Surrogate-model predictions

Calculations on C on O's site next to Ga on Ge's site in rutile GeO2 with estimated HSE06 yield a binding energy of the pair in charge state +1 of 1.18 eV.

With ML-predicted HSE06, we obtain for a complex of bromine on the oxygen site and nitrogen on the oxygen site in rutile SnO2 a binding energy (Fermi level at mid-gap) of 0.18 eV.

With ML-estimated HSE06, we obtain for Ga in place of one Si atom beside a Ba atom occupying a Si site in α-quartz SiO2 a binding energy in the neutral charge state of 1.96 eV.

With surrogate HSE06, we obtain for As on N's site next to Fe on Al's site in wurtzite AlN a stabilization energy of the pair in As_N(0) + Fe_Al(-1) → As_N–Fe_Al(-1) of 0.52 eV.